Within ML-DFT-r2SCAN, tetragonal VMnRh6 in #123 is found to have a plasma frequency of 4.73 eV.

hexagonal Nb2B2As in #187 was studied in ML-DFT-r2SCAN, where its plasma frequency equals 4.45 eV.

tetragonal ZrAg2 in #139 was studied in ML-DFT-r2SCAN, where its plasma frequency equals 2.86 eV.

tetragonal Ca15Ga20Sn21Pt14 in #119 was studied in ML-DFT-r2SCAN, where its plasma frequency equals 2.82 eV.

orthorhombic La3As2Se in #71 was studied in ML-r²SCAN, from the Fermi surface, where its mean plasma frequency equals 3.65 eV.

Within ML-DFT-r2SCAN, hexagonal Zr2NiP2 in #194 is found to have a plasma frequency of 2.39 eV.

Within ML-DFT-r2SCAN, rhombohedral Pr2Ga4Co15Rh10 in #166 is found to have a plasma frequency of 2.90 eV.

Within ML-DFT-r2SCAN, tetragonal AlGa9Fe2Ru6Rh6 in #120 is found to have a plasma frequency of 3.54 eV.